Machine-learning estimates, not calculations

Fm-3m TiN(100) on a Fm-3m NaBr(110) substrate was studied in ML-predicted r²SCAN+rVV10 (remark: this method failed a lab check: work of separation), where its ideal work of separation (W_sep) equals 0.37 J m⁻².
Within ML-predicted r²SCAN+rVV10, Pm-3m LuMg(111) on Im-3m Nb(100) is found to have an ideal work of separation (W_sep) of 2.89 J m⁻².
Within ML-predicted r²SCAN+rVV10, I4/mmm Y2BiO2(103) on a P-3m1 BaMg2P2(0001) substrate (remark: this method failed a lab check: work of separation) is found to have an ideal work of separation (W_sep) of 1.03 J m⁻².
Within ML-predicted r²SCAN+rVV10, Fm-3m Co(110) on P-3m1 Nd2O2Se(0001) (remark: this method failed a lab check: work of separation) is found to have an ideal work of separation (W_sep) of 1.73 J m⁻².
P-4m2 InGaAs2(100) [zincblende (110)] on an I4/m Ba2CaWO6(112) substrate was studied in ML-predicted r²SCAN+rVV10, where its ideal work of separation (W_sep) equals 0.93 J m⁻².
Tl(0001) on CeO2(110) (fluorite structure) was studied in ML-predicted r²SCAN+rVV10 (remark: this method failed a lab check: a work of adhesion's change between two substrates), where its separation work equals 0.87 J m⁻².
Within ML-predicted r²SCAN+rVV10, P-62m Pd2Ge(11-21) on a Pnma NiSi(111) substrate is found to have an ideal work of separation (W_sep) of 3.03 J m⁻².
Fm-3m ThGe(100) on a Pm-3n Mo3Si(100) substrate was studied in ML-predicted r²SCAN+rVV10, where its ideal work of separation (W_sep) equals 2.82 J m⁻².
Within ML-predicted r²SCAN+rVV10, C2/m CoGe(001) on Pm-3m BaSnO3(100) (remark: this method failed a lab check: work of separation) is found to have an ideal work of separation (W_sep) of 2 J m⁻².
Within ML-predicted r²SCAN+rVV10, Pnma IrSi(010) on R-3 CaSnO3(01-12) (remark: this method failed a lab check: work of separation) is found to have an ideal work of separation (W_sep) of 2.69 J m⁻².
Within ML-predicted r²SCAN+rVV10, Cmcm YSi(001) on I41/a BaWO4(101) (remark: this method failed a lab check: work of separation) is found to have an ideal work of separation (W_sep) of 0.98 J m⁻².
Within ML-predicted r²SCAN+rVV10, Pm-3m ScF3(100) on a Pm-3m Rb3AuO(100) substrate is found to have an ideal work of separation (W_sep) of 0.81 J m⁻².